# Predictions of a model fitted to DFT for real and hypothetical materials (not first-principles results)

We ran ML-r²SCAN+rVV10 on CrAlSr2Te5 (Cmc21, orthorhombic) and found that its atomisation energy per atom is 3.76 eV/atom.
We ran ML-r²SCAN on La2Ir3PtGa4 (P-4m2) and found that its atomisation energy per atom is 5.54 eV/atom.
We ran ML-r²SCAN on Mg3Se2 (Ia-3, cubic) and found that its atomisation energy per atom is 3.09 eV/atom.
When TaZr4N5 (I4/mmm, tetragonal) is calculated with ML-r²SCAN, the atomisation energy per atom is 7.24 eV/atom.